Estimates for ideal, clean interfaces

We ran ML-predicted r2SCAN+rVV10 on orthorhombic YGe$_3$(001)/orthorhombic Nb$_2$C(100) and found that its work per unit area to separate the interface into two free surfaces is 2.9 J/m².